Surrogate-model predictions

tetragonal SrHCl (001)/orthorhombic Pb₂OClF (010) junction; ML-predicted r2SCAN+rVV10; work of separation 0.3 J/m²
P21/c NdS2(010) on I4/mmm Sr3Ti2O7(001); ML-predicted r2SCAN+rVV10; work of separation 0.8 J/m²
Ni (111) on YSi (010) (CrB structure); ML-predicted r2SCAN+rVV10 (remark: this method has passed no lab check, and failed one on pairs that react); work of separation 3.1 J/m²
trigonal SrZn₂P₂ (0001)/cubic BaSnO₃ (100) junction; ML-predicted r2SCAN+rVV10; work of separation 1 J/m²
tetragonal PtS (100)/InSe (0001) (P6̄m2) junction; ML-predicted r2SCAN+rVV10; work of separation 0.7 J/m²
P21/c TaON(100) on Fm-3m K2S(110); ML-predicted r2SCAN+rVV10; work of separation 0.6 J/m²
Fm-3m YB12(110) on Immm CsS(101); ML-predicted r2SCAN+rVV10 (remark: this method failed a lab check: work of separation); work of separation 0.9 J/m²
trigonal Ta₂C (101̄0)/monoclinic Ta₂Te₃ (201̄) junction; ML-predicted r2SCAN+rVV10; work of separation 1.8 J/m²
cubic TiW (111) [bcc (111)]/trigonal NiTe₂ (0001) junction; ML-predicted r2SCAN+rVV10; work of separation 3.2 J/m²
orthorhombic Ca₃VN₃ (001)/α-B₆O (101̄1) junction; ML-predicted r2SCAN+rVV10; work of separation 3 J/m²
Pnma GdAlO3(100) on Fm-3m PbS(110); ML-predicted r2SCAN+rVV10; work of separation 0.6 J/m²
Cmcm ScGe(111) on Pm-3m PrHg(100); ML-predicted r2SCAN+rVV10; work of separation 1.9 J/m²
R-3m B(01-12) on Ibam Ba2ZnSb2(010); ML-predicted r2SCAN+rVV10; work of separation 1.4 J/m²
trigonal Sc₂C (0001)/hexagonal VB₂ (101̄2) junction; ML-predicted r2SCAN+rVV10; work of separation 3.4 J/m²
Fm-3m NiSi2(111) on P63/mcm Hf5Ge3(0001); ML-predicted r2SCAN+rVV10; work of separation 3.1 J/m²
hexagonal Nb₄AlC₃ (0001)/monoclinic Te₂O₅ (101̄) junction; ML-predicted r2SCAN+rVV10 (remark: this method failed a lab check: work of separation); work of separation 4.4 J/m²